1. Hg4In6Ti2SrSe7 in P1: ML-HSE06 estimated E_gap 0.14 eV
2. PaLi2Cl6 in P1: ML-GW (G0W0@HSE06) estimated E_gap 4.44 eV
3. Zr5CrBa24O36 in P-1: ML-HSE06 estimated E_gap 2.82 eV
4. CaNa3BaBr7 in Pm: ML-G0W0 with spin-orbit coupling estimated E_gap 6.86 eV